Estimates for ideal, clean interfaces

formula	functional	remark	work per unit area to separate the interface into two free surfaces [J m-2]
rubidium iodide (100) covered by silver(100)	surrogate r2SCAN+rVV10	this method failed a lab check: work of separation	0.4
InGaP2(001) [zincblende (100)] covered by YGe3(010)	surrogate r2SCAN+rVV10	this method failed a lab check: work of separation	2.23